Estimates, from a fitted model

Columns: ML-estimated optical dielectric constant; ML-estimated thermal conductivity k [W/(m K)]; ML-estimated band gap energy [eV]; ML-estimated average atomic volume [Å³]; ML-estimated formation enthalpy [eV/atom]
SbN₃O: 4.24, 3.1, 3.17, 15.87, 0.09
Ho₃HBr₁₀: 3.60, 0.67, 4.91, 30.3, -1.92
EuI₃ (P6₃/m, no. 176): 5.6, 0.9, 1.78, 39.5, -1.51
Cs₂Dy₃GaCoO₈: 3.63, 1.5, 2.94, 15.98, -2.81
La₂MnMgO₆: 4.90, 3.4, 2.30, 11.71, -3.19
LiBrO₃: 3.01, 1.4, 5.66, 13.27, -0.74
TlInO₂: 5.8, 2.9, 2.38, 15.90, -1.37
Cs₀.₇₅K₀.₂₅F: 2.17, 0.76, 9.71, 24.7, -2.89